Calculated results with some random noise added

{"compound": "monoclinic HfO2", "space_group": "P21/c", "system": "Lu on Hf's site next to interstitial F", "method": "approximate hybrid DFT (HSE06)", "remark": "Lu_Hf–F_i(0) can rearrange into a lower defect; the host may rearrange around Lu_Hf–F_i(0); Lu_Hf–F_i can rearrange into a lower defect; the host may rearrange around F_i(0); F_i can rearrange into a lower defect", "binding energy (neutral defects, energy cost of separating the pair) [eV]": 0.73}
{"compound": "wurtzite AlN", "space_group": "No. 186", "system": "nearest-neighbor v(Al)–Ge(Al) pair", "method": "approximate hybrid DFT (HSE06)", "remark": "v_Al can rearrange into a lower defect", "binding energy (Ge(Al) (q = +1) + v(Al) (q = 0) → (Ge(Al)–v(Al)) (q = +1), energy cost of separating the pair) [eV]": 0.23}
{"compound": "cubic In2O3", "system": "nearest-neighbor Zn(In)–Ga(In) pair", "method": "approximate hybrid DFT (HSE06)", "binding energy (neutral defects, energy cost of separating the pair) [eV]": 0.76}
{"compound": "wurtzite GaN", "system": "nearest-neighbor v(Ga)–Ge(Ga) pair", "method": "approximate hybrid DFT (HSE06)", "binding energy (Ge(Ga) (q = +1) + v(Ga) (q = -2) → (Ge(Ga)–v(Ga)) (q = -1), energy cost of separating the pair) [eV]": 1.17}
{"compound": "GaInO4Zn", "space_group": "No. 10", "system": "nearest-neighbor Li(Zn)–Hf(In) pair, an ordered alloy", "method": "approximate hybrid DFT (HSE06)", "binding energy (neutral defects, energy cost of separating the pair) [eV]": 2.54}